Learned estimates of DFT results for known or invented materials (not first-principles results)

At the ML-r²SCAN with HSE06's shift level, amorphous silicon aluminum germanium oxide (Al/(Si+Al+Ge) = 0.3, Ge/(Si+Al+Ge) = 0.26) (remark: a learned potential made the glass; this method failed a lab check) shows a refractive index (633 nm) of 1.556. According to ML-r²SCAN with HSE06's shift, amorphous tantalum titanium oxide (Ta0.98Ti0.02O2.49) (remark: a learned potential made the glass; this method failed a lab check) has a refractive index (633 nm) of 2.113.